Calculated results with some random noise added

[approximate HSE06] corundum (Al2O3), Al vacancy beside N at an O site (remark: N_O–v_Al can rearrange into a lower defect; v_Al can rearrange into a lower defect): stabilization energy of the pair in N_O(0) + v_Al(-3) → N_O–v_Al(-3) = 0.1 eV
[approximate HSE06] diamond cubic Si (space group Fd-3m), first-neighbour pair formed by one Na atom in an interstitial position and Pt at a site normally held by Si: charge transition level (+2/+1) below the conduction band minimum = 0.61 eV
[approximate HSE06] ferroelectric orthorhombic HfO2, 1NN complex of Al substituting for Hf with the Zr_Hf substitutional defect: 0/-1 level, VBM-referenced = 0.56 eV